baddeleyite-type HfO₂ (001) with a Re (0001) overlayer was studied in ML-r2SCAN+rVV10 with HSE06 band edges, where its electron barrier equals 1.80 eV. La₂SiO₅ (100) with a Sn (100) overlayer was studied in ML-r2SCAN+rVV10 with HSE06 band edges, where its electron barrier equals 2.58 eV. Within ML-r2SCAN+rVV10 with HSE06 band edges, LaOBr (001) with a Ni (001) overlayer is found to have an electron barrier of 1.42 eV. Within ML-r2SCAN+rVV10 with HSE06 band edges, Zr-terminated CaZrO₃ (010) with a CoAl (110) overlayer is found to have an electron barrier of 2.20 eV. Tl(0001) on Hf-ended SrHfO3(101) (orthorhombic perovskite structure) was studied in ML-r2SCAN+rVV10 with HSE06 band edges, where its electron barrier equals 2.36 eV. Sr₂TiO₄ (001) with an Ir (111) overlayer was studied in ML-r2SCAN+rVV10 with HSE06 band edges, where its electron barrier equals 1.28 eV. Within ML-r2SCAN+rVV10 with HSE06 band edges, YTaO₄ (010) with a Cu (001) overlayer is found to have an electron barrier of 1.03 eV. Rh(111) on SiC(110) (zinc blende structure) was studied in ML-r2SCAN+rVV10 with HSE06 band edges, where its electron barrier equals 0.90 eV. Within ML-r2SCAN+rVV10 with HSE06 band edges, CeO₂ (111) with a Pt (001) overlayer is found to have an electron barrier of 0.96 eV. Ta₂O₅ (110) with a TiAl (101) overlayer was studied in ML-r2SCAN+rVV10 with HSE06 band edges, where its electron barrier equals 0.75 eV. ThO₂ (111) with a CuPd (110) overlayer was studied in ML-r2SCAN+rVV10 with HSE06 band edges, where its electron barrier equals 2.87 eV. Within ML-r2SCAN+rVV10 with HSE06 band edges, BaO-terminated BaZrO₃ (001) with a Pb (001) overlayer is found to have an electron barrier of 2.00 eV. HfGeO₄ (001) with an Ir (111) overlayer was studied in ML-r2SCAN+rVV10 with HSE06 band edges, where its electron barrier equals 2.40 eV. Within ML-r2SCAN+rVV10 with HSE06 band edges, HfSiO₄ (101) with a Sn (100) overlayer is found to have an electron barrier of 3.53 eV. Within ML-r2SCAN+rVV10 with HSE06 band edges, baddeleyite-type ZrO₂ (−111) with a Pt₃Sn (111) overlayer is found to have an electron barrier of 2.02 eV. Within ML-r2SCAN+rVV10 with HSE06 band edges, NaCl (001) with a W (110) overlayer is found to have an electron barrier of 2.62 eV.